Predictions of a model fitted to DFT for materials that may not exist

Crystal & Space group & Theory & Direct-transition absorption onset at α = 10 × 10⁴ cm⁻¹ [eV] \\
\hline
At₂Br₈GaHo & P4₁, tetragonal & ML-r²SCAN shifted to the HSE06 gap + SOC & 2.73 \\